Estimates from a network trained on simulations for materials that may not exist (not simulated directly).

We ran ML-DFT-r2SCAN on Cd$_{4}$Al$_{6}$O$_{12}$Se (No. 217) (at T = 300 K) and found that its specific-heat-weighted anharmonic phonon linewidth in percent of frequency is 1.21.

We ran ML-r²SCAN+U on Sr$_{2}$Ni$_{2}$TiO$_{8}$ (001) (No. 12) and found that its position of filled surface states above the valence band edge is 0.259 eV.